# Approximate values from a learned model for known or invented materials

Calculations on HfTe2O8 (P-421m) with ML-r2SCAN+rVV10 shifted to the HSE06 gap yield a refractive index at 589 nm of 1.99.
Calculations on CaBiS2F (P4/nmm) with ML-r2SCAN shifted to the HSE06 gap with spin–orbit coupling yield a refractive index at 589 nm of 3.25.
Calculations on Sr5CaSb4F6 (P1) with ML-r2SCAN+rVV10 shifted to the HSE06 gap yield a refractive index at 589 nm of 2.87.
With ML-r2SCAN+U+rVV10 shifted to the HSE06 gap, we obtain for Pu3SBr4Cl3 (P3) a refractive index at 589 nm of 2.09.
With ML-r2SCAN shifted to the HSE06 gap, we obtain for IrNSe (Pca21) a refractive index at 589 nm of 3.99.
With ML-r2SCAN shifted to the HSE06 gap with spin–orbit coupling, we obtain for EuHfPb2F11 (P21) a refractive index at 589 nm of 1.68.
With ML-r2SCAN+rVV10 shifted to the HSE06 gap, we obtain for C7H11AuI2N2 (C2/m) a refractive index at 589 nm of 2.22.
Calculations on CaCu2Se2 (Fddd) with ML-r2SCAN shifted to the HSE06 gap yield a refractive index at 589 nm of 3.25.